Output of a DFT surrogate for materials that may not exist

With ML-r²SCAN with HSE06 band edges, we obtain for a Mn<sub>Bi</sub> center in Ba<sub>2</sub>LaBiO<sub>6</sub> [C2/m] (in the growth that favours it most) (remark: further charges may be stable) a defect formation energy at mid-gap of 1.20 eV.

Calculations on Ba<sub>3</sub>Al<sub>11</sub>B<sub>3</sub>C<sub>12</sub> [R3m] with ML-DFT-r2SCAN yield an ε(0) of 15.8.

Calculations on the Pu<sub>2</sub>Np<sub>4</sub>ScTiP<sub>8</sub> (011) surface [P2/m] with ML-DFT-r2SCAN yield a *NH<sub>3</sub> adsorption energy ΔE from r2SCAN of -1.00 eV.

Calculations on Ca3Rh4Ge13 [Pm-3n] with ML-DFT-r2SCAN yield a rigidity modulus of 43.7 GPa.

Calculations on a (011)-oriented surface of FeAsO<sub>4</sub> (iron(III) arsenate) [Pnma] with ML-DFT-r2SCAN yield a specific surface energy of 0.64 J m⁻².

Calculations on SrMn<sub>2</sub>O<sub>6</sub> [Cmc2<sub>1</sub>] with ML-r²SCAN+U yield an average linear thermal expansivity at T = 300 K of 8.3 ×10⁻⁶ K⁻¹.

Calculations on YCF<sub>7</sub> [P2<sub>1</sub>/c] with ML-r²SCAN+rVV10 yield a bulk modulus of 39.4 GPa.

Calculations on the YScO<sub>3</sub>–CaSnO<sub>3</sub> heterointerface on a (001) PrScO<sub>3</sub> substrate with an ML model of a dielectric-dependent hybrid + SOC (remark: this method failed a lab check) yield a conduction-band edge of CaSnO<sub>3</sub> above that of YScO<sub>3</sub> of -2.63 eV.